{"compound": "Zr0.48Nb0.32La0.2O2.06 glass", "method": "ML-DFT-r2SCAN", "remark": "a learned potential made the glass", "zero-frequency dielectric constant": 23.7}
{"compound": "Y0.48Si0.48La0.04O1.74 glass", "method": "ML-DFT-HSE06", "remark": "a learned potential made the glass", "predicted E_g including tail states [eV]": 5.69}
{"compound": "Si2CN4(100) (Aea2) contacted by ThP(100) (Fm-3m)", "method": "ML-r2SCAN+rVV10 with HSE06 band edges", "remark": "this method failed a lab check", "n-type Schottky barrier height [eV]": 2.65}
{"compound": "C4H6S3", "space_group": "P21/c, no. 14", "method": "ML-evGW0", "predicted band-gap energy [eV]": 5.08}
{"compound": "Rb3TlIn3HgI7", "space_group": "P21/m, no. 11", "method": "ML-r2SCAN+rVV10", "formation enthalpy [eV/atom]": -0.94}
{"compound": "Rb2MgGeTe4", "space_group": "C2/c", "system": "temperature: 300", "method": "ML-r2SCAN+rVV10", "isotopically pure average lattice thermal conductivity at 300 K (r2SCAN, BTE) [W m-1 K-1]": 0.301}
{"compound": "(10-1) NiPdSn2 surface", "space_group": "P21/m, no. 11", "method": "ML-DFT-PBEsol", "E_vac − E_F [eV]": 4.46}
{"compound": "ScCo4B4", "space_group": "P2/c", "method": "ML-DFT-r2SCAN", "predicted band-gap energy [eV]": 0.00}
{"compound": "(331) MnSrSb surface", "space_group": "F-43m, no. 216", "method": "ML-DFT-r2SCAN", "surface energy γ [J m⁻²]": 0.60}
{"compound": "LiPt3", "space_group": "I4/mmm, no. 139", "system": "one lithium and one platinum atom with their lattice sites swapped, charge: 0", "method": "ML-DFT-r2SCAN", "E_f (close antisite pair) [eV]": 0.81}
{"compound": "BaAg2SnSe2S2", "space_group": "C2, no. 5", "method": "ML-r2SCAN+rVV10", "m_e* [m_0]": 0.274}
{"compound": "(100) Zr4ThN3 surface", "space_group": "Pm-3m, no. 221", "method": "ML-RPBE", "ΔE_C (RPBE) [eV]": 0.28}
{"compound": "ordered Ba0.5Ca0.5Sn", "space_group": "Cmcm, no. 63", "method": "ML-DFT-r2SCAN", "plasma frequency [eV]": 1.92}
{"compound": "CoRhC", "space_group": "P-62m", "method": "ML-DFT-r2SCAN", "predicted band-gap energy [eV]": 0.00}
{"compound": "Pt2Si3(10-10) (P63/mmc) on top of LaGa2(10-12) (P6/mmm)", "method": "ML-r2SCAN+rVV10", "remark": "this method failed a lab check", "separation work [J m⁻²]": 2.42}
{"compound": "Bi(0001)/RuO2(110) (rutile structure)", "method": "ML-r2SCAN+rVV10", "remark": "this method failed a lab check", "ideal work of separation (W_sep) [J m⁻²]": 1.13}
{"compound": "Gd3Y5O12", "space_group": "P1", "method": "ML-DFT-r2SCAN", "static relative permittivity": 13.4}
{"compound": "film of Ba2Nb2O7 on GaN", "method": "ML-r2SCAN with hybrid band edges", "remark": "a learned potential made the glass; this method failed a lab check", "conduction band discontinuity (Ba2Nb2O7 minus GaN) [eV]": 1.63}
{"compound": "bilayer WO3", "method": "ML-r2SCAN+rVV10", "remark": "this method failed a lab check", "interfacial work of separation [J m⁻²]": 0.423}
{"compound": "Ni3(BO3)As", "space_group": "P63mc, no. 186", "system": "As-site vacancy (V_As), growth conditions giving the lowest defect formation energy", "method": "ML-r2SCAN with HSE06 band edges", "remark": "further charges may be stable", "formation energy ΔE_f with the Fermi level at the center of the bandgap [eV]": 2.43}
{"compound": "(10-10) CaIn2P2 surface", "space_group": "P63/mmc, no. 194", "system": "from the bulk band edges", "method": "ML-DFT-HSE06", "IP [eV]": 3.09}
{"compound": "S54Sb6Se31Te9 glass", "method": "ML-r2SCAN+rVV10", "remark": "a learned potential made the glass", "Young's modulus [GPa]": 12.4}
{"compound": "Cd3Co3PbF14", "space_group": "R-3c, no. 167", "method": "ML-r2SCAN+U", "K_0 [GPa]": 91}
{"compound": "amorphous Ge23Si13As6Te58", "method": "an ML model of a learned potential", "density [g/cc]": 4.87}
{"compound": "1L α-In2Se3 (tetrahedral In down) contacted by MoSi2(110)", "method": "ML-r2SCAN+rVV10", "ideal work of separation (unrelaxed) [J m⁻²]": 1.41}
{"compound": "SrHBr(001) (P4/nmm) on top of ZnS(110) (F-43m)", "method": "ML-r2SCAN+rVV10", "remark": "this method failed a lab check", "separation work [J m⁻²]": 0.19}
{"compound": "La3Th2Ge3", "space_group": "P63/mcm, no. 193", "method": "ML-DFT-r2SCAN", "formation enthalpy [eV/atom]": -0.75}
{"compound": "Cs16W7O29", "space_group": "R3", "method": "ML-DFT-r2SCAN", "static relative permittivity": 7.3}
{"compound": "Ca2Sb2O5", "space_group": "C2221", "method": "ML-r2SCAN+rVV10", "formation enthalpy [eV/atom]": -2.31}
{"compound": "Ag2AuTe2", "space_group": "C2/m, no. 12", "method": "ML-r2SCAN+rVV10", "shear modulus [GPa]": 13.0}
{"compound": "TaSBr3", "space_group": "I212121, no. 24", "system": "evaluated at temperature T = 300 K", "method": "ML-r2SCAN+rVV10", "phonon thermal conductivity of the isotopically pure crystal [W m-1 K-1]": 1.15}
{"compound": "As38Ge15S38Te9 glass", "method": "ML-r2SCAN with HSE06's shift", "remark": "a learned potential made the glass; this method failed a lab check", "predicted band gap energy by the Tauc method [eV]": 1.35}